| compound | symmetry | case | method | remark | result |
|---|---|---|---|---|---|
| V2(SeO4)3 | C2/c | - | ML-r2SCAN+U | - | ω_max 1009 cm^-1 |
| TlSb2Se4 | P-1 | - | ML-r2SCAN+rVV10 | - | 13 component of the elastic stiffness tensor in Voigt notation 17 GPa |
| a-Co0.49Fe0.22B0.19W0.1 | - | - | ML-DFT-r2SCAN | a learned potential made the glass | mean coordination number ⟨r⟩ 12.2 |
| non-crystalline Sn0.44Al0.42Si0.14Ox | - | - | ML-r2SCAN+rVV10 | a learned potential made the glass | average cation CN 5.12 |
| Pb2MgWO6 | Pa-3 | - | ML-DFT-r2SCAN | - | formation energy per atom including spin-orbit coupling -2.02 eV/atom |
| C15H12I2O | Cc | - | ML-r2SCAN + SOC | - | conduction band spin-splitting energy 0.7 meV |
| Sc4AgSn3 | Pmm2 | - | ML-DFT-r2SCAN | - | interband imaginary permittivity ε″ at 1 eV 25.5 |
| ScCu2Sn2 | I4/mmm | - | ML-DFT-r2SCAN | - | DOS at EF with SOC 0.258 per eV per atom |
| CaCrSn2O6 | C2 | for T = 300 K | ML-r2SCAN+U | - | ω at 90% κph accumulation 164 cm^-1 |
| Y3Ir8Ni | R-3m | - | ML-DFT-r2SCAN | - | A^U 0.37 |
| amorphous Li67Sb33 oxide | - | - | ML-r2SCAN+rVV10 | a learned potential made the glass | mean bond length 1.999 angstrom |
| Sr(001) on NaF(001) (rock salt structure) | - | - | ML-r2SCAN+rVV10 | this method failed a lab check | work of adhesion (lesser of the work of separation and twice the metal surface energy) 0.275 J m⁻² |
| BaAgLiSnS4 | C2 | - | ML-r2SCAN+rVV10 shifted to the HSE06 gap | - | birefringence (λ = 589 nm) 0.153 |
| MgZr4Cu3Ni4RuRh3 | R3 | - | ML-DFT-r2SCAN | - | maximum ρλ over the transport axes 24.2 ×10⁻¹⁶ Ω m² |
| CH4MoN2O4 | P2/c | - | ML-r2SCAN+rVV10 shifted to the HSE06 gap | - | birefringence (λ = 589 nm) 0.158 |
| Ra4Hg3Se3S14 | P-1 | - | ML-r2SCAN+rVV10 | - | DOS effective mass md* of the conduction band 2.20 mₑ |
| BiRu3Co2 | Pmc21 | - | ML-DFT-r2SCAN | - | interband imaginary permittivity ε″ at 0.5 eV 86 |
| Ru14ZnSn | P4/mmm | - | ML-DFT-r2SCAN | - | E_coh with spin-orbit coupling 5.50 eV/atom |
| Rb2Cu3Ge5O14 | P-1 | - | ML-r2SCAN+U | - | largest on-site spin moment (sphere-integrated) 0.73 μB |
| K8Cd7HI2Br21 | Immm | - | ML-r2SCAN+rVV10 and r2SCAN | - | polaron mass for electrons 0.68 mₑ |
| ZnPdN2 | P63mc | - | ML-DFT-r2SCAN | - | first moment of the normalized phonon density of states 345 cm^-1 |
| Ta3Co3Ir2Rh4 | Pca21 | - | ML-DFT-r2SCAN | - | μ0M 0.036 T |
| KLaAuP | P21 | - | ML-DFT-HSE06 | - | electronic contribution to the polarizability 22.0 Å³ per formula unit |
| Sr3Mg2Au4 | C2/m | - | ML-DFT-r2SCAN | - | spectral reflectance R(λ) at 650 nm 65.2 % |
| perovskite YScO3(001)/cubic LaAlO3(110) | - | - | ML-r2SCAN+rVV10 | - | interface dipole barrier -0.35 eV |
| CoAl2S4 | P42/mnm | - | ML-r2SCAN shifted to the HSE06 gap | - | direct optical absorption coefficient α at λ = 589 nm 0.0 per μm |
| Ba4GeBi4 | P42/nmc | - | ML-r2SCAN+rVV10 | - | maximum plasma energy ħω_p 0.66 eV |
| WMo2O7 | P4/mbm | - | ML-r2SCAN+rVV10 | - | density of states at the Fermi energy 0.185 per eV per atom |
| Ti2Mn2PtO9 | Fddd | - | ML-r2SCAN+U | - | atomic volume 10.7 Å³ per atom |
| CuInSnS4 | Imma | - | ML-DFT-r2SCAN | - | vib. free energy (50 K) 36.0 meV per atom |
| Pd3SeS2 | P42/mmc | - | ML-r2SCAN+rVV10 | - | total magnetic moment per atom 0.000 μB per atom |
| Fr2CsInCl4 | P2/m | - | ML-r2SCAN+rVV10 shifted to the HSE06 gap | - | estimated energy difference ΔE (absorption onset minus band gap) 0.170 eV |